Machine-learning estimates, not calculations

Calculations on P63/mmc NiSb(10-11) on P-3m1 MgI2(01-11) with estimated r2SCAN+rVV10 (remark: this method failed a lab check: work of separation) yield a work of separation (WoS) of 0.71 J m⁻².